Neural-network predictions for known or invented materials (not calculations).

When Se-Sb-Si-Te glass (19 at.% Sb, 9 at.% Si and 3 at.% Te, balance Se) is calculated with an ML model of a learned potential, the density (d) is 4.50 g cm⁻³.